Machine-learning estimates (not calculations):

Task: estimate the ML-r2SCAN with HSE06's shift result for amorphous Hf49Ta47Ni4 oxide (remark: a learned potential made the glass; this method failed a lab check).
Answer: estimated Tauc gap 4.80 eV

Q: What does ML-r2SCAN with HSE06's shift give for amorphous aluminum zirconium lanthanum tin oxide (Zr/(Al+Zr+La+Sn) = 0.29, La/(Al+Zr+La+Sn) = 0.07, Sn/(Al+Zr+La+Sn) = 0.03) (remark: a learned potential made the glass; this method failed a lab check)?
A: The estimated Tauc gap is 5.44 eV.

Task: estimate the ML-r2SCAN with HSE06's shift result for amorphous aluminum tantalum oxide (Al0.98Ta0.02O1.52) (remark: a learned potential made the glass; this method failed a lab check).
Answer: estimated Tauc gap 5.57 eV

Task: estimate the ML-r2SCAN with HSE06's shift result for amorphous Te-In-Si (29 at.% In and 25 at.% Si, balance Te) (remark: a learned potential made the glass; this method failed a lab check).
Answer: estimated Tauc gap 0.67 eV

Task: estimate the ML-r2SCAN with HSE06's shift result for amorphous zirconium strontium zinc oxide (Zr0.83Sr0.14Zn0.03O1.83) (remark: a learned potential made the glass; this method failed a lab check).
Answer: estimated Tauc gap 5.18 eV

Q: What does ML-r2SCAN with HSE06's shift give for amorphous Si75P10Al9Au6 oxynitride with 39% N (remark: a learned potential made the glass; this method failed a lab check)?
A: The estimated Tauc gap is 4.81 eV.

Task: estimate the ML-r2SCAN with HSE06's shift result for amorphous Ga35Ge25B15Te25 (remark: a learned potential made the glass; this method failed a lab check).
Answer: estimated Tauc gap 0.82 eV

Task: estimate the ML-r2SCAN with HSE06's shift result for amorphous lanthanum gallium silicon zirconium oxide (Ga/(La+Ga+Si+Zr) = 0.36, Si/(La+Ga+Si+Zr) = 0.16, Zr/(La+Ga+Si+Zr) = 0.07) (remark: a learned potential made the glass; this method failed a lab check).
Answer: estimated Tauc gap 5.19 eV

Task: estimate the ML-r2SCAN with HSE06's shift result for amorphous SiZrSrBON (24.3 at.% Si, 6.9 at.% Zr, 6.5 at.% Sr, 2.8 at.% B, 32.8 at.% O and 26.8 at.% N) (remark: a learned potential made the glass; this method failed a lab check).
Answer: estimated Tauc gap 3.88 eV

Task: estimate the ML-r2SCAN with HSE06's shift result for amorphous Ca51Si49 oxide (remark: a learned potential made the glass; this method failed a lab check).
Answer: estimated Tauc gap 6.20 eV

Task: estimate the ML-r2SCAN with HSE06's shift result for amorphous HfNbON (23 at.% Hf, 10.3 at.% Nb, 56 at.% O and 10.7 at.% N) (remark: a learned potential made the glass; this method failed a lab check).
Answer: estimated Tauc gap 3.59 eV

Q: What does ML-r2SCAN with HSE06's shift give for amorphous Ge8P10Te49S33 (remark: a learned potential made the glass; this method failed a lab check)?
A: The estimated Tauc gap is 0.81 eV.

Task: estimate the ML-r2SCAN with HSE06's shift result for amorphous Ge65N35 oxynitride with 28% N (remark: a learned potential made the glass; this method failed a lab check).
Answer: estimated Tauc gap 3.92 eV

Q: What does ML-r2SCAN with HSE06's shift give for amorphous Ag7SbS2 (remark: a learned potential made the glass; this method failed a lab check)?
A: The estimated Tauc gap is 1.35 eV.

Q: What does ML-r2SCAN with HSE06's shift give for amorphous lead hafnium oxide (Pb0.86Hf0.14O1.14) (remark: a learned potential made the glass; this method failed a lab check)?
A: The estimated Tauc gap is 2.71 eV.

Task: estimate the ML-r2SCAN with HSE06's shift result for amorphous HfAlLaON (21 at.% Hf, 10.7 at.% Al, 5.2 at.% La, 58.1 at.% O and 5.1 at.% N) (remark: a learned potential made the glass; this method failed a lab check).
Answer: estimated Tauc gap 4.66 eV

Q: What does ML-r2SCAN with HSE06's shift give for amorphous lanthanum hafnium zirconium oxide (Hf/(La+Hf+Zr) = 0.16, Zr/(La+Hf+Zr) = 0.09) (remark: a learned potential made the glass; this method failed a lab check)?
A: The estimated Tauc gap is 5.10 eV.

Q: What does ML-r2SCAN with HSE06's shift give for amorphous Ge-Se-As-Te (27 at.% Se, 18 at.% As and 18 at.% Te, balance Ge) (remark: a learned potential made the glass; this method failed a lab check)?
A: The estimated Tauc gap is 0.72 eV.

Task: estimate the ML-r2SCAN with HSE06's shift result for amorphous hafnium yttrium oxide (Hf0.8Y0.2O1.9) (remark: a learned potential made the glass; this method failed a lab check).
Answer: estimated Tauc gap 5.50 eV

Task: estimate the ML-r2SCAN with HSE06's shift result for amorphous Y47Sb44Al9 oxide (remark: a learned potential made the glass; this method failed a lab check).
Answer: estimated Tauc gap 3.93 eV

Task: estimate the ML-r2SCAN with HSE06's shift result for amorphous Te-As-Ge (26 at.% As and 20 at.% Ge, balance Te) (remark: a learned potential made the glass; this method failed a lab check).
Answer: estimated Tauc gap 0.66 eV

Q: What does ML-r2SCAN with HSE06's shift give for amorphous Al55La28Bi17 oxide (remark: a learned potential made the glass; this method failed a lab check)?
A: The estimated Tauc gap is 4.16 eV.

Q: What does ML-r2SCAN with HSE06's shift give for amorphous hafnium aluminum titanium oxide (Al/(Hf+Al+Ti) = 0.34, Ti/(Hf+Al+Ti) = 0.19) (remark: a learned potential made the glass; this method failed a lab check)?
A: The estimated Tauc gap is 4.31 eV.

Task: estimate the ML-r2SCAN with HSE06's shift result for amorphous La58Al34Mg8 oxide (remark: a learned potential made the glass; this method failed a lab check).
Answer: estimated Tauc gap 5.40 eV